Approximate values from a learned model (not simulated directly):

ML-r²SCAN+rVV10 run on single-layer Bi2Se3 on an Au(111) electrode finished: unrelaxed W_sep = 0.64 J/m²
ML-r²SCAN+rVV10 run on monolayer BiOCl on Cd(0001) finished: unrelaxed W_sep = 0.31 J/m²
ML-r²SCAN+rVV10 run on single-layer SnO on a Hf(0001) electrode finished: unrelaxed W_sep = 1.58 J/m²
ML-r²SCAN+rVV10 run on monolayer phosphorene on VSe2 finished: unrelaxed W_sep = 0.32 J/m²
ML-r²SCAN+rVV10 run on single-layer WSi2N4 on a RuO2(110) electrode finished: unrelaxed W_sep = 0.41 J/m²
ML-r²SCAN+rVV10 run on single-layer SnSe on an Au(110) electrode finished: unrelaxed W_sep = 1.10 J/m²
ML-r²SCAN+rVV10 run on single-layer α-In2Se3 (tetrahedral In down) on an Ir(100) electrode finished: unrelaxed W_sep = 2.89 J/m²
ML-r²SCAN+rVV10 run on single-layer ZrNCl on a ZrC(100) electrode finished: unrelaxed W_sep = 0.52 J/m²
ML-r²SCAN+rVV10 run on single-layer GaTe on a Ni(111) electrode finished: unrelaxed W_sep = 1.14 J/m²
ML-r²SCAN+rVV10 run on single-layer WSSe (S side down) on a HfSiS electrode finished: unrelaxed W_sep = 0.29 J/m²
ML-r²SCAN+rVV10 run on single-layer ZrS2 on a 1T-TaS2 electrode finished: unrelaxed W_sep = 0.25 J/m²
ML-r²SCAN+rVV10 run on monolayer PtTe2 on Pd(111) finished: unrelaxed W_sep = 1.93 J/m²
ML-r²SCAN+rVV10 run on monolayer MoSSe (S side down) on IrO2(110) finished: unrelaxed W_sep = 0.52 J/m²
ML-r²SCAN+rVV10 run on monolayer WSSe (Se side down) on Ca2N finished: unrelaxed W_sep = 1.08 J/m²
ML-r²SCAN+rVV10 run on single-layer ZrSe2 on a TiTe2 electrode finished: unrelaxed W_sep = 0.27 J/m²
ML-r²SCAN+rVV10 run on monolayer GaTe on VS2 finished: unrelaxed W_sep = 0.27 J/m²
ML-r²SCAN+rVV10 run on single-layer GaS on a CoSi2(111) electrode finished: unrelaxed W_sep = 0.30 J/m²
ML-r²SCAN+rVV10 run on single-layer WS2 on a Nb(110) electrode finished: unrelaxed W_sep = 1.78 J/m²
ML-r²SCAN+rVV10 run on single-layer PdS2 on a Ti3C2Cl2 electrode finished: unrelaxed W_sep = 0.25 J/m²
ML-r²SCAN+rVV10 run on single-layer InSe on a Re(0001) electrode finished: unrelaxed W_sep = 2.33 J/m²
ML-r²SCAN+rVV10 run on single-layer WS2 on an Ag(100) electrode finished: unrelaxed W_sep = 0.68 J/m²
ML-r²SCAN+rVV10 run on single-layer GaSe on a Fe(110) electrode finished: unrelaxed W_sep = 1.07 J/m²
ML-r²SCAN+rVV10 run on monolayer HfS2 on Zn(0001) finished: unrelaxed W_sep = 0.47 J/m²
ML-r²SCAN+rVV10 run on single-layer BiOCl on a 1T-TaSe2 electrode finished: unrelaxed W_sep = 0.23 J/m²
ML-r²SCAN+rVV10 run on single-layer SnO on a Nb2CS2 electrode finished: unrelaxed W_sep = 0.27 J/m²
ML-r²SCAN+rVV10 run on single-layer SnSe2 on a Td-MoTe2 electrode finished: unrelaxed W_sep = 0.26 J/m²
ML-r²SCAN+rVV10 run on single-layer Sb2Te3 on an Os(10-10) electrode finished: unrelaxed W_sep = 3.36 J/m²
ML-r²SCAN+rVV10 run on single-layer SnSe2 on an Ag(100) electrode finished: unrelaxed W_sep = 1.10 J/m²
ML-r²SCAN+rVV10 run on single-layer Bi2Se3 on a NbC(100) electrode finished: unrelaxed W_sep = 0.66 J/m²
ML-r²SCAN+rVV10 run on single-layer SnSe on a Cd(0001) electrode finished: unrelaxed W_sep = 0.56 J/m²
ML-r²SCAN+rVV10 run on single-layer SnO on a Pt(111) electrode finished: unrelaxed W_sep = 2.43 J/m²